This document contains no calculations or measurements, only machine-learned estimates of what each named method would give. Some random noise has been added.

Next is Bi occupying one As site next to the Zr interstitial in GaAs, where surrogate HSE06 puts the defect binding energy (pair and separate parts all uncharged, positive means bound) at 0.3 eV.
For Cu(111) in contact with HfSiO4(100) (zircon structure) across an interface containing 0.14 ML of Mn (remark: this method failed a lab check: a work of adhesion's change between two substrates), we find the surrogate r2SCAN+rVV10 relaxed film-substrate work of separation to be 1.3 J/m².
With the surrogate HSE06 functional, the pair binding energy (neutral charge states, negative if unbound) for the 1NN complex of a substitutional Re atom with Mn at an interstitial site in diamond works out to 4.8 eV.
In the case of the Ir(111)/KCl(001) (rock salt structure) boundary decorated with C impurities at 5.1e14 cm⁻² (remark: this method failed a lab check: a work of adhesion's change between two substrates), the interfacial work of separation (both surfaces relaxed, impurity retained by the one that binds it more strongly) from surrogate r2SCAN+rVV10 is 0.5 J/m2.
At the surrogate HSE06 level, the neutral-pair binding energy for a complex of one Na atom in an interstitial position and S at an interstitial site at nearest-neighbour separation in anatase TiO2 is about 2.1 eV.
Q: What is the surrogate HSE06 binding energy (drop in energy from two distant neutral defects to one neutral pair) for the nearest-neighbour configuration of one Be atom in place of a host Ge atom and the Ta interstitial in quartz-type GeO2? A: 6.7 eV.
With exchange and correlation described by surrogate r2SCAN, the bulk-to-interface transfer energy (dopant energy at the best interface site minus that in the semiconductor) for Se substituting for Si at the junction of TiAl2 and Si(111) (remark: an idealized interface) is -2.10 eV.
When the Pb(001)/rock salt-type TaN(110) interface with 10.1 atoms of B per square nanometre (remark: not checked against measurements) is treated with surrogate r2SCAN, the work of separation (relaxed, with the impurity staying on whichever surface gives the lower energy) is 1.0 J/m2.
We consider the Cu(111)-on-ZrC(001) (rock salt structure) interface carrying 0.50 ML of Cr (remark: this method has passed no lab check, and failed one on pairs that react), for which the surrogate r2SCAN+rVV10 work of adhesion (energy per area to part the interface into relaxed surfaces, leaving the impurity where the energy is lower) is 3.4 J/m2.
With exchange and correlation described by surrogate HSE06, the pair binding energy (neutral charge states, negative if unbound) for a single Pt interstitial as a nearest neighbour of a single Te atom replacing P in InP is 0.4 eV.
[surrogate HSE06] The defect-pair binding energy (all species neutral, positive for attraction) for the Zn_i defect next to the Sc_Ge substitutional defect in SiGe (F-43m) is about 3.19 eV.
The table lists the surrogate r2SCAN+rVV10 work of separation (relaxed separated slabs minus the joined interface, per unit area, with the impurity on its preferred side) for the CuZn(110)/HfO2(111) (baddeleyite structure) boundary decorated with 1.0e15 H atoms per square centimetre (remark: this method failed a lab check: a work of adhesion's change between two substrates) as 0.93 J/m².
